ML-r2SCAN predicts that a (112) slab of Ir₃Al [Fm-3m] has a surface energy γ of 2.04 J/m^2.

ML-r2SCAN predicts that a (001) slab of Hf₂Ti₂N₃ [C2/m] has a surface energy γ of 2.16 J/m^2.